Surrogate-model predictions

ML-predicted HSE06 gives the C_O-Cr_i pair in θ-Al2O3 [C2/m] (remark: shallow levels aren't counted) a (+4/+2) level measured from the valence band maximum of 1.11 eV.